Values estimated by a neural network for real and hypothetical materials:

We ran ML-r2SCAN+rVV10 on TiN(001)/delafossite-type PdCoO2(01−12) (remark: this method failed a lab check) and found that its work of separation is 2.1 J/m².